Surrogate-model predictions

Compound & Space group & Case & Theory & Result \\
\hline
baddeleyite-type HfO2 & - & Be substituting for Hf adjacent to N at a site normally held by O & ML-HSE06 & binding energy (attraction positive) for Be_Hf(0) + N_O(+2) → Be_Hf–N_O(+2) 4.38 eV \\
2H-AlN & - & Sb substituting for Al directly beside Br on the N sublattice & ML-HSE06 & defect-pair binding energy for Br_N(0) + Sb_Al(-2) → Br_N–Sb_Al(-2) 1.74 eV \\
rhombohedral LaAlO3 & R-3c & B_Al-Lu_La complex & estimated HSE06 & pair binding energy for a Fermi level at the conduction band's bottom 0.05 eV \\
bulk 2H-WS2 & - & La on W's site next to interstitial Na & estimated HSE06 & binding energy (positive if they attract) (Fermi level at mid-gap) 0.73 eV \\
wurtzite ZnO & - & nearest-neighbour configuration of the Ga-on-Zn substitution and Fe on the Zn sublattice & estimated HSE06 & equilibrium binding energy at mid-gap -0.45 eV \\
3C-SiC & - & O on the C sublattice in the first coordination shell of an interstitial Mn atom & estimated HSE06 & binding energy of the pair in charge state +1 1.46 eV \\
corundum (Al2O3) & - & complex of substitutional C on the Al sublattice and a Nb atom occupying an Al site & ML-predicted HSE06 & binding energy of the +1 complex 1.65 eV \\
zinc-blende AlAs & F-43m & interstitial N next to interstitial Ni & ML-estimated HSE06 & binding energy for E_F pinned at mid-gap 0.56 eV \\
zinc-blende GaP & - & O replacing a P atom paired with Sr in place of one Ga atom & surrogate HSE06 & binding energy of the neutral pair 3.01 eV \\
diamond cubic silicon & - & vanadium interstitial defect adjacent to a F interstitial defect & surrogate HSE06 & binding energy of the complex for $\mathrm{F_{i}}^{+}$ + $\mathrm{vanadium_{i}}^{+}$ ⇌ ($\mathrm{F_{i}}$-$\mathrm{vanadium_{i}}$)$^{2+}$ (positive means attraction) 0.42 eV \\
bixbyite In2O3 & - & Y_In-O_i pair & ML-estimated HSE06 & association energy for Y_In(0) + O_i(+1) → Y_In–O_i(+1) 0.42 eV \\
alpha-quartz SiO2 & - & Nb_Si-O_i pair & estimated HSE06 & neutral-state association energy 2.94 eV \\
beta-Ga2O3 & - & nearest-neighbor pair of a Cr atom at an interstitial site and a S atom occupying an O site & ML-estimated HSE06 & binding energy (positive if they attract) (S_O(0) + Cr_i(+2) → S_O–Cr_i(+2)) 0.03 eV \\
anatase (TiO2) & - & Zr in place of one Ti atom paired with a missing Ti atom & surrogate HSE06 & stabilization energy of the pair in Zr_Ti(0) + v_Ti(0) → Zr_Ti–v_Ti(0) 0.15 eV \\
zinc-blende SiGe & - & nearest-neighbor pair of selenium substituting for silicon and carbon in place of one silicon atom, an ordered alloy & ML-predicted HSE06 & stabilization energy of the pair in C_Si(0) + Se_Si(+2) → C_Si–Se_Si(+2) 0.03 eV \\
InGaZnO4 & P2/m & substitutional Se on the O site with Sc at a site normally held by In as its nearest neighbour, an ordered alloy & ML-estimated HSE06 & binding energy for all-neutral constituents -0.03 eV \\
germanium & - & Bi_Ge-Ti_Ge complex & surrogate HSE06 & equilibrium binding energy at mid-gap 0.14 eV \\
Si2N2O & Cmc21 & Zr on Si's site next to interstitial F & ML-HSE06 & Fermi-level-dependent binding energy at the conduction band's bottom -0.23 eV \\
monoclinic ZrO2 & - & substitutional Mg on the Zr sublattice beside substitutional Ba on the Zr sublattice & ML-predicted HSE06 & binding energy of the -4 complex -0.26 eV \\
cubic InP & F-43m & 1NN complex of Cd occupying one In site with one Ni atom in an interstitial position & ML-estimated HSE06 & stabilization energy of the pair in Cd_In(-1) + Ni_i(+1) → Cd_In–Ni_i(0) 0.54 eV \\
cubic BN & - & lithium at a boron site beside beryllium replacing a boron atom & ML-HSE06 & complex binding energy for total charge +1 1.07 eV \\
ceria (CeO2) & - & interstitial Ni atom paired with a single Ni interstitial at nearest-neighbour distance & surrogate HSE06 & binding energy (positive if they attract) (Ni_i(+1) + Ni_i(+2) → Ni_i–Ni_i(+3)) 0.08 eV \\
C & Fd-3m & Mg_C-Sr_C pair & estimated HSE06 & binding energy (positive if they attract) (between neutral defects) 8.02 eV \\
zircon-type HfSiO4 & - & Sr_Si-W_Hf pair & surrogate HSE06 & association energy for Sr_Si(-2) + W_Hf(-1) → Sr_Si–W_Hf(-3) -0.08 eV \\
rutile GeO2 & P42/mnm & K_Ge-Nb_Ge complex & ML-estimated HSE06 & binding energy (positive if they attract) (K_Ge(-3) + Nb_Ge(+1) → K_Ge–Nb_Ge(-2)) 1.41 eV \\
hexagonal La2O3 & P-3m1 & Si_O substitution next to a Co_i interstitial & ML-HSE06 & binding energy (positive if they attract) (Si_O(-2) + Co_i(0) → Si_O–Co_i(-2)) 0.79 eV \\
Cu2O & Pn-3m & Sn substituting for Cu and the C_i defect on neighbouring sites & ML-HSE06 & neutral-state association energy 1.44 eV \\
rock-salt MgO & - & Be substituting for Mg adjacent to the F-on-O substitution & ML-predicted HSE06 & binding energy of the neutral pair 1.33 eV \\
In0.5Ga0.5As, with In and Ga in alternate (001) planes (the real alloy is mostly random) & - & substitutional beryllium on the gallium sublattice next to an oxygen interstitial & estimated HSE06 & energy released by the reaction Be_Ga(-1) + O_i(0) → Be_Ga–O_i(-1) 0.38 eV \\
HfZrO4 & Pc & Na-on-Zr substitution and Sb substituting for Zr side by side, an ordered alloy & ML-predicted HSE06 & binding energy for Na_Zr(-3) + Sb_Zr(+1) → Na_Zr–Sb_Zr(-2) 0.67 eV \\
CaF2 & Fm-3m & Be_Ca-Se_F complex & surrogate HSE06 & binding energy with the Fermi level at mid-gap 1.6 eV \\
hexagonal GaN & - & complex of Si occupying one Ga site and the V_N defect at nearest-neighbour separation & surrogate HSE06 & binding energy of the +2 complex -0.93 eV \\